ML estimates for possibly hypothetical materials (not first-principles results):

At the ML-r²SCAN level, trigonal TiPt₃Zn₂ [P-3m1, No. 164] (remark: probably metallic, and in good metals electrons carry most of the heat) shows a minimum lattice thermal conductivity of 0.630 W/(m K).
According to ML-r²SCAN, rhombohedral Mg₂GaNbO₆ [R3, No. 146] has an electron polaron mass of 5.8 m_e.